Machine-learning estimates, not calculations

estimated r2SCAN+rVV10 run on orthorhombic ZrSi (111)/tetragonal Co₂B (101) interface finished: W_sep = 3.7 J m-2
estimated r2SCAN+rVV10 run on trigonal BaZnO₂ (101̄0)/rhombohedral Ba₂NF (0001) interface finished: W_sep = 0.93 J m-2
estimated r2SCAN+rVV10 run on rhombohedral NaTmS₂ (101̄4)/tetragonal LaSF (001) interface finished: W_sep = 1.14 J m-2
estimated r2SCAN+rVV10 run on rhombohedral Ni₃Se₂ (011̄2)/cubic CoSi (110) interface finished: W_sep = 2.08 J m-2